Estimates for ideal, clean interfaces

TaSi₂(101̄0) [P6₄22]/ZrW₂(110) [Fd3̄m] by surrogate r2SCAN+rVV10 → work of separation (WoS) 5.3 J m-2
P21/c Co2Al9(101) on P-3m1 PtSe2(0001) by surrogate r2SCAN+rVV10 → work of separation (WoS) 1.32 J m-2
Nb₃Al₂C(100) [P4₁32]/Cr₂AlC(0001) [P6₃/mmc] by surrogate r2SCAN+rVV10 → work of separation (WoS) 4.44 J m-2
TaSi₂(101̄1) [P6₄22]/Cd(101̄1) [P6₃/mmc] by surrogate r2SCAN+rVV10 → work of separation (WoS) 1.84 J m-2
PtGe(001) [Pnma]/SmSF(001) [P4/nmm] by surrogate r2SCAN+rVV10 (remark: this method failed a lab check: work of separation) → work of separation (WoS) 0.89 J m-2
R-3m Ti8C5(01-12) on P4/nmm TaMoN(001) by surrogate r2SCAN+rVV10 → work of separation (WoS) 4.29 J m-2
SnO₂(110) [P4₂/mnm]/Si₂CN₄(100) [Aea2] by surrogate r2SCAN+rVV10 → work of separation (WoS) 1.42 J m-2
V₃Sb(111) [Pm3̄n]/YSi₂(112̄0) [P6/mmm] by surrogate r2SCAN+rVV10 → work of separation (WoS) 3.3 J m-2
Ta(110) [Im3̄m]/SrIn₂P₂(101̄0) [P6₃/mmc] by surrogate r2SCAN+rVV10 (remark: this method failed a lab check: work of separation) → work of separation (WoS) 2.14 J m-2
TmIn₃(100) [Pm3̄m]/NiSi(001) [Pnma] by surrogate r2SCAN+rVV10 → work of separation (WoS) 2.42 J m-2
PtO₂(010) [Pnnm]/KO(111) [Cmce] by surrogate r2SCAN+rVV10 → work of separation (WoS) 1.02 J m-2
IrSi(011) [Pnma]/MgI₂(0001) [P3̄m1] by surrogate r2SCAN+rVV10 (remark: this method failed a lab check: work of separation) → work of separation (WoS) 0.32 J m-2
Pmmn Cu3Al(001) on Pnma Pt2Ge3(100) by surrogate r2SCAN+rVV10 → work of separation (WoS) 2.43 J m-2
I4/mcm Mo5Si3(101) on Fddd TiSi2(001) by surrogate r2SCAN+rVV10 → work of separation (WoS) 3.85 J m-2
CuPd(110) on YTaO4(−111) (M′-fergusonite structure) by surrogate r2SCAN+rVV10 (remark: this method failed a lab check: a work of adhesion's change between two substrates) → interfacial cleavage energy 0.96 J m-2
KCuO₂(010) [Cmcm]/HfSe₂(0001) [P3̄m1] by surrogate r2SCAN+rVV10 → work of separation (WoS) 0.26 J m-2
Hf₅Te₄(110) [I4/m]/HoMg(100) [Pm3̄m] by surrogate r2SCAN+rVV10 → work of separation (WoS) 1.69 J m-2
NiAl(110) on IrSi(011) (MnP structure) by surrogate r2SCAN+rVV10 (remark: this method has passed no lab check, and failed one on pairs that react) → interfacial cleavage energy 2.92 J m-2
MgCl₂(0001) [P3̄m1]/AgScO₂(0001) [R3̄m] by surrogate r2SCAN+rVV10 → work of separation (WoS) 0.45 J m-2
Tl(0001) [P6₃/mmc]/Pb(100) [Fm3̄m] by surrogate r2SCAN+rVV10 → work of separation (WoS) 0.85 J m-2
AlGaAs₂(100) [P4̄m2] [zincblende (110)]/Ga₂AsP(100) [P4̄m2] [zincblende (110)] by surrogate r2SCAN+rVV10 → work of separation (WoS) 2.07 J m-2
YAg(100) [Pm3̄m]/Pt₃Ge₂(100) [Pnma] by surrogate r2SCAN+rVV10 → work of separation (WoS) 4.81 J m-2
CdZnTe₂(100) [P4̄m2] [zincblende (110)]/KCl(110) [Fm3̄m] by surrogate r2SCAN+rVV10 → work of separation (WoS) 0.5 J m-2
R-3m As(0001) on Pm-3m CsHgF3(100) by surrogate r2SCAN+rVV10 (remark: this method failed a lab check: work of separation) → work of separation (WoS) 0.64 J m-2